These calculated values have been blurred a little, so none is exact.

The approximate DFT (r2SCAN) result for the free energy of segregation to grain boundaries of Cr-doped Au at 800 K is 0.1 eV.
The approximate DFT (r2SCAN) data give the free energy of segregation to grain boundaries for H-doped Al at 800 K as about -0.04 eV.
The short answer is that the approximate DFT (r2SCAN) free energy of segregation to grain boundaries for S in Cu at 800 K is -0.87 eV.
According to approximate DFT (r2SCAN), the free energy of segregation to grain boundaries for Br-doped Cu at 750 K equals -0.9 eV.
For the free energy of segregation to grain boundaries for Hg-doped Pt at 500 K, the approximate DFT (r2SCAN) value is about -0.71 eV.
Evaluating the free energy of segregation to grain boundaries for K-doped Ta at 800 K with approximate DFT (r2SCAN) gives about -1.88 eV.
The free energy of segregation to grain boundaries that approximate DFT (r2SCAN) assigns to Tc-doped Ag at 550 K is -0.4 eV.
The predicted free energy of segregation to grain boundaries for Sr in Ag at 800 K, using approximate DFT (r2SCAN), is -0.77 eV.
With the approximate DFT (r2SCAN) functional, the free energy of segregation to grain boundaries for Tl-doped Ag at 900 K works out to about -0.08 eV.
The entry for Ta-doped Ag at 500 K records the approximate DFT (r2SCAN) free energy of segregation to grain boundaries as about -0.03 eV.
Going by approximate DFT (r2SCAN), the free energy of segregation to grain boundaries for Bi-doped Au at 750 K should be -0.6 eV.
Note on Br-doped Cu at 750 K: free energy of segregation to grain boundaries with approximate DFT (r2SCAN) is -1.0 eV.
Density functional theory with approximate DFT (r2SCAN) puts the free energy of segregation to grain boundaries for Bi-doped Rh at 450 K at about -0.77 eV.
